A fitted model's guesses (not first-principles results).

Compound & Symmetry & Case & Method & Remark & Result \\
\hline
Cu1 F1 H3 Ni1 O3 & P21/m & - & ML-r2SCAN+rVV10 and HSE06 & - & static k value 6.4 \\
Nb3Fe3P & Fd-3m & - & ML-r2SCAN+rVV10 & - & compression modulus 196 GPa \\
amorphous H20O66Si14 (density 2.154 g/cm³) & - & - & ML-r2SCAN+rVV10 & a learned potential made the glass & ΔE_form -2.0 eV per atom \\
amorphous Bi31Sn34S26Te9 & - & - & ML-r2SCAN with HSE06's shift & a learned potential made the glass; this method failed a lab check & predicted Tauc gap 0.5 eV \\
amorphous SiO2–HfO2 dielectric stack whose Na–Sr–O interlayer contains 10.9×10¹⁴ cations per square centimetre (50% Na and 50% Sr) & - & - & ML-r²SCAN & a learned potential made the glass; this method failed a lab check; the HfO2 is largely crystalline & ΔV_th -1.42 V \\
KNbO3/La0.5Bi0.5YO3 on LaScO3(001) & - & - & an ML model of a dielectric-dependent hybrid + SOC & this method failed a lab check & ΔE_c (La0.5Bi0.5YO3 relative to KNbO3) 1.9 eV \\
Cl1 In1 O1 & I4/mmm & - & ML-r²SCAN & - & ε_∞ (r2SCAN) 3.7 \\
ruthenium containing dissolved magnesium at 600 kelvin & - & - & ML-r²SCAN & - & grain boundary segregation free energy -0.6 eV \\
ordered W0.5Mo0.5S2 & Amm2 & hydrogen interstitial defect & ML-HSE06 & further charges may be stable & charge-state transition level (+/0) referenced to the VBM 1.0 eV \\
As1 H1 O5 Sc2 & Pnnm & - & ML-HSE06 & - & high-frequency dielectric constant 3.5 \\
Ga2 Ra2 Se5 & Pbca & interstitial radium, at the chemical potential limit most favorable to the defect & ML-r2SCAN with HSE06 band edges & further charges may be stable & formation energy for E_F in the middle of the band gap 3.1 eV \\
Ru7 Ta18 & I4/mmm & (101) surface & ML-r²SCAN & - & workfunction 4.0 eV \\
NiAl3O6 & R3 & (02-21) surface & ML-RPBE & - & adsorption energy of atomic nitrogen at the GGA-RPBE level 1.9 eV \\
Rb2Ni3F8 & C2/m & - & ML-r2SCAN+U & without LO-TO splitting & ω_max(Γ) 453 cm-1 \\
TaSi2(0001) [P6422] on Ba4As2O(001) [I4/mmm], fit 3 & - & - & ML-r2SCAN+rVV10 with HSE06 band edges & this method failed a lab check & E_c − E_F at the interface 0.1 eV \\
Cd1 Li2 S4 Sn1 & I-42m & (001) surface, from the bulk band edges & ML-r²SCAN & - & ionization potential 5.5 eV \\
NaRb2LuCl6 & R3 & - & ML-HSE06 & - & predicted energy gap 6.8 eV \\
TiB2(0001) [P6/mmm]/TiB2(10-12) [P6/mmm], fit 3 & - & - & ML-r2SCAN+rVV10 & this method failed a lab check & work of separation 6.0 J m-2 \\
Al0.0625Ga0.9375As0.6875P0.3125/In0.5625Al0.4375P heterojunction, coherently strained to (001)-oriented GaAs & - & - & ML-HSE06 + SOC & this method failed a lab check & ΔE_v (Al0.0625Ga0.9375As0.6875P0.3125 relative to In0.5625Al0.4375P) 0.6 eV \\
Al2 N6 Ta1 Ti4 & P63/mmc & - & ML-r²SCAN & - & room-temperature resistivity 57 uOhm cm \\
O12 Sc5 Y3 & Ia-3d & - & ML-r2SCAN, averaged at 300 K, over all directions & - & mean hole effective mass m_h* 3 mₑ \\
Cs2 Pt1 Se12 & P213 & - & ML-HSE06 & - & predicted energy gap 1.9 eV \\
GaAs0.9375P0.0625/Al0.125Ga0.875As0.875P0.125 on GaAs(110) & - & - & ML-HSE06 + SOC & this method failed a lab check & ΔE_v (GaAs0.9375P0.0625 relative to Al0.125Ga0.875As0.875P0.125) 0.1 eV \\
B1 Hf5 N3 & R3m & - & ML-r²SCAN & - & modulus of rigidity 134 GPa \\